| crystal | method | valence band offset ΔEv (positive if lower in the substrate) [eV] |
|---|---|---|
| rhombohedral BaGeF₆(101̄0)/tetragonal CuInS₂(110) heterostructure | ML-r2SCAN+rVV10 with HSE06 band edges | -5.5 |
| cubic CdS(110)/tetragonal CuGaS₂(101) heterostructure, lattice match 2 | ML-r2SCAN+rVV10 with HSE06 band edges | -0.9 |
| P63/mmc MoS2(0001) on Pmc21 AlGaN2(010) [wurtzite (10-10)] | ML-r2SCAN+rVV10 with HSE06 band edges | 1.1 |
| rock-salt MgO(100)/orthorhombic KCuO₂(110) heterostructure | ML-r2SCAN+rVV10 with HSE06 band edges | 0.2 |
| C2/c BiO2(11-1) on Pmn21 Cu3TeS4(110) | ML-r2SCAN+rVV10 with HSE06 band edges | -1.4 |
| orthorhombic LaOS(110)/cubic Si(100) heterostructure | ML-r2SCAN+rVV10 with HSE06 band edges | -0.2 |
| orthorhombic AlGaN₂(110) [wurtzite (10-10)]/orthorhombic BiVO₄(001) heterostructure | ML-r2SCAN+rVV10 with HSE06 band edges | 0.9 |
| P4mm BaTiO3(100) on I-42d AgInTe2(110) | ML-r2SCAN+rVV10 with HSE06 band edges | -2.6 |